These notes report only estimates from a machine-learned model of what the named methods would give, not calculations or measurements. Some random noise has been added.

The surrogate r2SCAN functional places the dopant segregation energy (positive if the dopant prefers the semiconductor interior to every interface site) for the amorphous ErLaO3/Si(001) heterointerface hosting one H atom in an interstitial position (remark: an idealized interface; a learned potential made the glass) at about -1.70 eV.
Evaluating the best-site segregation energy (interface minus semiconductor interior) for C on the Si sublattice at the interface that SiGe(001) forms with Sr5Ge3 (remark: an idealized interface) with surrogate r2SCAN gives 0.09 eV.
Evaluating the bulk-to-interface segregation energy for NiB on Si(110) with Sn at a site normally held by Si at the interface (remark: an idealized interface) with surrogate r2SCAN gives -0.11 eV.
Next is vanadium at an interstitial site at the buried interface of MgIn-covered Si(001) (remark: an idealized interface), where surrogate r2SCAN puts the best-site segregation energy at -0.9 eV.
At the surrogate r2SCAN level, the segregation energy (minimum dopant energy over interface sites minus its energy within the semiconductor) for a single Na interstitial at the Si(001) face beneath a layer of RhSb (remark: an idealized interface) is -1.52 eV.
As for an extra Al atom between lattice sites sitting between the Mo3Ge film and the Si(110) surface (remark: an idealized interface), the segregation energy per atom (most stable interface position minus a position inside the semiconductor) with surrogate r2SCAN comes out at -2.5 eV.
The surrogate r2SCAN prediction for the interface segregation energy (referenced to the dopant inside the semiconductor, negative if the best interface site attracts it) of Ru at an interstitial site at the interface between Ru2Si and Ge(110) (remark: an idealized interface) is -2.5 eV.
The surrogate r2SCAN value of the dopant segregation energy (best interface site relative to the semiconductor interior, negative if the interface is preferred) for the Na_i defect at the interface of Si(001) with an overlayer of amorphous Lu0.8Ti0.2O1.6 (remark: an idealized interface; a learned potential made the glass) is -2.31 eV.
At the surrogate r2SCAN level, the segregation energy (energy change on moving the dopant from inside the semiconductor to its most stable interface site) for one Sc atom in an interstitial position in the interfacial region of Hf3Ge2/Ge(110) (remark: an idealized interface) is -2.6 eV.
In the surrogate r2SCAN description of Ag at an interstitial site at the interface between Zn and Si(110) (remark: an idealized interface), the segregation energy (minimum dopant energy over interface sites minus its energy within the semiconductor) is -2.47 eV.
Entry for Na at an interstitial site sitting between the amorphous Ga0.9Al0.1O1.5 film and the Si(001) surface (remark: an idealized interface; a learned potential made the glass): surrogate r2SCAN minimum segregation energy (interface minus semiconductor interior, at the most favourable site) = -3.5 eV.
The entry for an interstitial Ti atom sitting between the amorphous Sc2O3 film and the Si3Ge(001) surface (remark: an idealized interface; a learned potential made the glass) records the surrogate r2SCAN best-site segregation energy (interface minus semiconductor interior) as -1.5 eV.
If surrogate r2SCAN is used for one Na atom in an interstitial position in the interfacial region of ScPd3/Si(001) (remark: an idealized interface), the resulting best-site segregation energy (interface minus semiconductor interior) is -0.6 eV.
